Estimates, from a fitted model

compound | ML-estimated volume per atom V₀ [Å³]
Sm3BGe 24
SiAg5Sb3 21
AgVH2Cl2O9 12.6
Cu2VO5 11.8
PbBa2O3F2 17.6
Eu2Si3Pt 22
CdAsAgO4 14.0
BaNdInCuO5 (#99) 13.9
C4F6S4Tc 16.9
SrAgCu 24
AuC2H6O2Se2V (#2) 13.2
Nd2SiO4(CO3) 12.3
C16H8S12Br4Cl3 17.1
KNiHC2F3 (#2) 13.5
Na2SnCl6 26
Sr5Cr3IO12 13.9
Ba3Sn2Sb4 36
CuP4N12BrO12 (#159) 15.1
MgAs2 24
IrMn2 13.5
K2PrNO5 15.8
RbGe3HO7 13.1
CsMgFe2P3O12 13.1
CoS(PO4)2 12.2
WSe2O2F4 17.4
Cs2SnTe2 46
CsBaHWO5 17.0
Y2Zn5Ru3 (#128) 16.7
BaCuTe2Cl7 29
BaGeAs2O8 13.9
InH8N2F5 8.7
BaH7C3IO (#14) 13.0